- F$_{6}$MgPd (space group R$\bar{3}$): ML-r2SCAN (remark: without LO-TO splitting) highest-frequency Γ mode without LO–TO splitting 611 cm⁻¹
- CCa$_{2}$N$_{4}$Zn$_{2}$ (space group R$\bar{3}$m): ML-HSE06 (remark: without LO-TO splitting) highest-frequency Γ mode without LO–TO splitting 2238 cm⁻¹
- CsCoBr3 (space group P63/mmc): ML-r2SCAN+U+rVV10 (remark: without LO-TO splitting) highest-frequency Γ mode without LO–TO splitting 221 cm⁻¹
- copper(II) bisulfate (space group P2$_{1}$/c): ML-r2SCAN (remark: without LO-TO splitting) highest-frequency Γ mode without LO–TO splitting 3449 cm⁻¹
- strontium zincate (space group Pna2$_{1}$): ML-r2SCAN (remark: without LO-TO splitting) highest-frequency Γ mode without LO–TO splitting 580 cm⁻¹
- Ca$_{9}$S$_{6}$Se$_{5}$Sr$_{6}$Te$_{4}$ (space group Immm): ML-r2SCAN+rVV10 (remark: without LO-TO splitting) highest-frequency Γ mode without LO–TO splitting 292 cm⁻¹
- BaCs$_{2}$Se$_{5}$Ti (space group Pnma): ML-r2SCAN (remark: without LO-TO splitting) highest-frequency Γ mode without LO–TO splitting 361 cm⁻¹
- RhTi$_{7}$ (space group Immm): ML-r2SCAN (remark: without LO-TO splitting) highest-frequency Γ mode without LO–TO splitting 282 cm⁻¹